ML estimates for known or invented materials.

Within ML-r2SCAN+rVV10, C2/m Ni3Sn4 (100) covered by Pm-3m KNiF3 (100) (remark: this method failed a lab check) is found to have a work of separation (WoS) of 1.39 J m-2. P63/mmc Zr(0001) on Pnma PtSi(101) was studied in ML-r2SCAN+rVV10 (remark: this method failed a lab check), where its work of separation (WoS) equals 4.16 J m-2. Cmcm Pd3S(001) on I4/mmm Y2BiO2(001) was studied in ML-r2SCAN+rVV10 (remark: this method failed a lab check), where its work of separation (WoS) equals 2.93 J m-2. Within ML-r2SCAN+rVV10, P63mc InN (0001)A covered by Cmcm CsCuO (100) (remark: this method failed a lab check) is found to have a work of separation (WoS) of 1.22 J m-2. Within ML-r2SCAN+rVV10, I-42d ZnSiAs2(110) on Im-3m Ta(110) (remark: this method failed a lab check) is found to have a work of separation (WoS) of 3.00 J m-2. Within ML-r2SCAN+rVV10, P4/nmm WO3 (001) covered by I-42d ZnGeP2 (100) (remark: this method failed a lab check) is found to have a work of separation (WoS) of 0.74 J m-2. Within ML-r2SCAN+rVV10, P42/n Ag4SiO4 (101) covered by F-43m ScNiBi (110) (remark: this method failed a lab check) is found to have a work of separation (WoS) of 2.44 J m-2. Within ML-r2SCAN+rVV10, Pm-3n Mo3Si (110) covered by Fm-3m NdTe (100) (remark: this method failed a lab check) is found to have a work of separation (WoS) of 2.35 J m-2. P63/mmc Pm (0001) covered by Fm-3m TiC (100) was studied in ML-r2SCAN+rVV10 (remark: this method failed a lab check), where its work of separation (WoS) equals 2.65 J m-2. Within ML-r2SCAN+rVV10, R-3m RbLaO2 (10-14) covered by Pm-3m RuAl (110) (remark: this method failed a lab check) is found to have a work of separation (WoS) of 1.07 J m-2. Within ML-r2SCAN+rVV10, P4/mmm TiAlN2 (001) [rock salt (100)] covered by R-3m CuRhO2 (01-12) (remark: this method failed a lab check) is found to have a work of separation (WoS) of 3.24 J m-2. R-3m AgInO2 (11-20) covered by Pnma SnSe (100) was studied in ML-r2SCAN+rVV10 (remark: this method failed a lab check), where its work of separation (WoS) equals 0.89 J m-2. Within ML-r2SCAN+rVV10, I-42d CuInS2 (110) covered by C2/m Al2O3 (100) (remark: this method failed a lab check) is found to have a work of separation (WoS) of 0.39 J m-2. Within ML-r2SCAN+rVV10, P-3m1 MgCl2 (0001) covered by P63/mmc Cr2AlC (0001) (remark: this method failed a lab check) is found to have a work of separation (WoS) of 0.31 J m-2. Within ML-r2SCAN+rVV10, Pmc21 ScAlN2 (100) [wurtzite (11-20)] covered by Pm-3m ScAl3 (111) (remark: this method failed a lab check) is found to have a work of separation (WoS) of 1.99 J m-2. Within ML-r2SCAN+rVV10, P3221 SiO2 (01-11) covered by Fd-3m ZnGa2O4 (111) (remark: this method failed a lab check) is found to have a work of separation (WoS) of 2.44 J m-2.